Approximate values from a learned model (not simulated directly)

When the (001) Cs₂GeSb₂ surface in Ibam is calculated with ML-r²SCAN, the ionization potential is 2.58 eV. When Y₈NSe₄S₃ in R3̄m is calculated with ML-r²SCAN, the estimated band gap is 0.00 eV.